A fitted model's guesses for real and hypothetical materials:

Calculations on the interface of β-(In₀.₂₅Ga₀.₇₅)₂O₃ with β-Al₁.₂₅In₀.₂₅Ga₀.₅O₃, strained to β-Ga₂O₃ (010) with an ML model of a dielectric-dependent hybrid + SOC (remark: this method failed a lab check) yield an electron barrier from the first layer into the second of 1.26 eV. With an ML model of a dielectric-dependent hybrid + SOC, we obtain for the interface of β-(Al₀.₇₅Ga₀.₂₅)₂O₃ with β-Al₀.₇₅In₀.₂₅GaO₃, strained to β-Ga₂O₃ (−201) (remark: this method failed a lab check) an electron barrier from the first layer into the second of -0.68 eV. Calculations on the interface of β-Al₀.₇₅In₀.₅Ga₀.₇₅O₃ with β-(Al₀.₆₂₅Ga₀.₃₇₅)₂O₃, strained to β-In₀.₂₅Ga₁.₇₅O₃ (−201) with an ML model of a dielectric-dependent hybrid + SOC (remark: this method failed a lab check) yield an electron barrier from the first layer into the second of 0.69 eV. Calculations on the interface of KNbO₃ with SrHfO₃, strained to PbHfO₃ (001) with an ML model of a dielectric-dependent hybrid + SOC (remark: this method failed a lab check) yield an electron barrier from the first layer into the second of 2.99 eV. Calculations on the interface of LaGaO₃ with Sr₀.₅Ca₀.₅Sn₀.₂₅Ti₀.₇₅O₃, strained to YScO₃ (001) with an ML model of a dielectric-dependent hybrid + SOC (remark: this method failed a lab check) yield an electron barrier from the first layer into the second of -1.76 eV. Calculations on the interface of β-Ga₂O₃ with β-Al₁.₂₅In₀.₅Ga₀.₂₅O₃, strained to β-Al₁.₂₅In₀.₂₅Ga₀.₅O₃ (010) with an ML model of a dielectric-dependent hybrid + SOC (remark: this method failed a lab check) yield an electron barrier from the first layer into the second of 0.37 eV. Calculations on PbHfO3/SrTiO3 on Sr0.5Ca0.5ZrO3(001) with an ML model of a dielectric-dependent hybrid + SOC (remark: this method failed a lab check) yield an electron barrier from the first layer into the second of -0.38 eV. Calculations on the interface of La₀.₅Bi₀.₅Ga₀.₅In₀.₅O₃ with SrZr₀.₅Sn₀.₅O₃, strained to KNbO₃ (001) with an ML model of a dielectric-dependent hybrid + SOC (remark: this method failed a lab check) yield an electron barrier from the first layer into the second of 1.51 eV. Calculations on the interface of BiAl₀.₅Sc₀.₅O₃ with PbTiO₃, strained to KTa₀.₅Sb₀.₅O₃ (001) with an ML model of a dielectric-dependent hybrid + SOC (remark: this method failed a lab check) yield an electron barrier from the first layer into the second of -0.47 eV. Calculations on the interface of β-(Al₀.₃₇₅Ga₀.₆₂₅)₂O₃ with β-Al₀.₂₅In₀.₅Ga₁.₂₅O₃, strained to β-Al₀.₅Ga₁.₅O₃ (010) with an ML model of a dielectric-dependent hybrid + SOC (remark: this method failed a lab check) yield an electron barrier from the first layer into the second of -1.16 eV. Calculations on the interface of β-(Al₀.₁₂₅Ga₀.₈₇₅)₂O₃ with β-Ga₂O₃, strained to β-Al₀.₇₅Ga₁.₂₅O₃ (001) with an ML model of a dielectric-dependent hybrid + SOC (remark: this method failed a lab check) yield an electron barrier from the first layer into the second of -0.20 eV. Calculations on the interface of LaAl₀.₂₅Sc₀.₇₅O₃ with PbZr₀.₅Ti₀.₅O₃, strained to SrTiO₃ (001) with an ML model of a dielectric-dependent hybrid + SOC (remark: this method failed a lab check) yield an electron barrier from the first layer into the second of -2.29 eV.